Machine-learning estimates, not calculations

estimated HSE06 run on wurtzite GaN, complex of a Cr interstitial and a Li interstitial (remark: shallow levels aren't counted) finished: charge transition level (+3/+2) below the conduction band minimum = 1.99 eV
ML-HSE06 run on zinc-blende InP, boron atom occupying an indium site paired with titanium replacing an indium atom (remark: shallow levels aren't counted) finished: E_C − ε(+1/0) = 0.34 eV
ML-estimated HSE06 run on 2H-MoS2 in P63/mmc, Mg replacing a Mo atom next to a Ti atom occupying a Mo site (remark: shallow levels aren't counted) finished: -2/-3 transition level relative to the CBM (downward) = 0.25 eV
estimated HSE06 run on β-Si3N4, substitutional Lu on the Si site paired with the O interstitial at nearest-neighbour distance (remark: shallow levels aren't counted) finished: E_C − ε(+1/0) = 5.49 eV
surrogate HSE06 run on 4H-SiC, Sc on C's site next to Sc on Si's site (remark: shallow levels aren't counted) finished: distance of the +3/+2 level below the conduction band = 3 eV
estimated HSE06 run on β-Ga2O3, P_Ga-Cl_i complex (remark: shallow levels aren't counted) finished: transition level below conduction band (+2/+1) = 1.61 eV
estimated HSE06 run on α-quartz SiO2 in P3221, complex of one Mg atom in place of a host Si atom and P substituting for O at nearest-neighbour separation (remark: shallow levels aren't counted) finished: charge transition level (0/-1) below the conduction band minimum = 3.48 eV
ML-predicted HSE06 run on zincite (ZnO), Ca on the Zn sublattice and the Cr_i defect side by side (remark: shallow levels aren't counted) finished: +2/+1 thermodynamic level below the CBM = 1.04 eV
ML-estimated HSE06 run on BN in F-43m, single K interstitial and one Ge atom in place of a host B atom side by side (remark: shallow levels aren't counted) finished: +2/0 transition level relative to the CBM (downward) = 1.42 eV
ML-estimated HSE06 run on zinc-blende ZnS, F_S-Be_i pair (remark: shallow levels aren't counted) finished: ε(+3/+1) measured down from the conduction band edge = 1.99 eV
estimated HSE06 run on polar orthorhombic HfO2, Te_O-N_i complex (remark: shallow levels aren't counted) finished: +3/+1 level below the conduction band minimum = 4.1 eV
surrogate HSE06 run on α-Al2O3, first-neighbour pair formed by interstitial Cu and one K atom in an interstitial position (remark: shallow levels aren't counted) finished: +4/+3 transition level relative to the CBM (downward) = 7.62 eV
ML-predicted HSE06 run on monoclinic ZrO2, Al_Zr-C_Zr pair (remark: shallow levels aren't counted) finished: CBM-referenced depth of ε(-3/-5) = 0.25 eV
ML-predicted HSE06 run on tetragonal GeO2, Cl on O's site next to Mo on Ge's site (remark: shallow levels aren't counted) finished: E_C − ε(+3/+2) = 1.93 eV